Values estimated by a neural network for materials that may not exist

K2NiF4-type Ba2ZrS4 (001) with a monoclinic As2Se3 (010) overlayer | ML-r²SCAN+rVV10 with HSE06 band edges | valence band step from the substrate to the film -0.19 eV